tetragonal Zr4Co3B16 (space group #123) by ML-DFT-r2SCAN => absorptive part of the interband relative permittivity at 5 eV 10.1
monoclinic Ti2OFeIr2Al2 (space group #10) by ML-DFT-r2SCAN => absorptive part of the interband relative permittivity at 5 eV 10.0
orthorhombic Sc12RhGa6 (space group #23) by ML-DFT-r2SCAN => absorptive part of the interband relative permittivity at 5 eV 7.76
cubic Ac4Hf2Sc6N13 (space group #217) by ML-DFT-r2SCAN => absorptive part of the interband relative permittivity at 5 eV 6.46
orthorhombic LaInSn2 (space group #63) by ML-DFT-r2SCAN => absorptive part of the interband relative permittivity at 5 eV 6.56
monoclinic Mg6Zn4Cr2Ge2Pt7 (space group #12) by ML-DFT-r2SCAN => absorptive part of the interband relative permittivity at 5 eV 6.50
tetragonal PdCu3Sb (space group #129) by ML-DFT-r2SCAN => absorptive part of the interband relative permittivity at 5 eV 6.89
Zn5Bi (space group P6/mmm) by ML-DFT-r2SCAN => absorptive part of the interband relative permittivity at 5 eV 2.13
tetragonal Pd2Rh4P3 (space group #119) by ML-DFT-r2SCAN => absorptive part of the interband relative permittivity at 5 eV 8.22
tetragonal MgSc3Ga3Sb8 (space group #123) by ML-r²SCAN+rVV10 => absorptive part of the interband relative permittivity at 5 eV 6.83
tetragonal SrY4Bi5 (space group #123) by ML-DFT-r2SCAN => absorptive part of the interband relative permittivity at 5 eV 8.5
orthorhombic Y2NbRu2 (space group #71) by ML-DFT-r2SCAN => absorptive part of the interband relative permittivity at 5 eV 8.21
TiAlCu4 (space group C2/m) by ML-DFT-r2SCAN => absorptive part of the interband relative permittivity at 5 eV 9.8
orthorhombic In30Cu2Ge10Au3 (space group #25) by ML-DFT-r2SCAN => absorptive part of the interband relative permittivity at 5 eV 3.34
Ca4La2Ga9Ag3 (space group Fmmm) by ML-DFT-r2SCAN => absorptive part of the interband relative permittivity at 5 eV 6.25
orthorhombic Y5Pd (space group #51) by ML-DFT-r2SCAN => absorptive part of the interband relative permittivity at 5 eV 5.10
tetragonal Sc2ZnV9 (space group #123) by ML-DFT-r2SCAN => absorptive part of the interband relative permittivity at 5 eV 7.72
tetragonal La5YAl4Rh (space group #139) by ML-DFT-r2SCAN => absorptive part of the interband relative permittivity at 5 eV 6.18
cubic PtRuMn4 (space group #216) by ML-DFT-r2SCAN => absorptive part of the interband relative permittivity at 5 eV 8.9
hexagonal Ba2RuIn3 (space group #194) by ML-DFT-r2SCAN => absorptive part of the interband relative permittivity at 5 eV 5.38
tetragonal Ta3NbAlSn2Ge2 (space group #119) by ML-DFT-r2SCAN => absorptive part of the interband relative permittivity at 5 eV 15.2
tetragonal Ni2CaAg3Sn4 (space group #115) by ML-DFT-r2SCAN => absorptive part of the interband relative permittivity at 5 eV 5.81
tetragonal Mg8PdIn2 (space group #139) by ML-DFT-r2SCAN => absorptive part of the interband relative permittivity at 5 eV 1.71
tetragonal Ru2AgZn9 (space group #123) by ML-DFT-r2SCAN => absorptive part of the interband relative permittivity at 5 eV 8.7